# Values estimated by a neural network for known or invented materials

With ML-DFT-r2SCAN, we obtain for KMgGaAs2 (P2/m, No. 10) (temperature: 300) a direction-averaged phonon thermal conductivity of the isotopically pure crystal at 300 K from the Boltzmann transport equation with r2SCAN of 3.22 W/mK.
With ML-r2SCAN on a learned potential's paths, we obtain for Zr hopping between interstitial positions in Zr11Ru4 (Fm-3m, No. 225) (path: the easiest) a migration energy of 0.85 eV.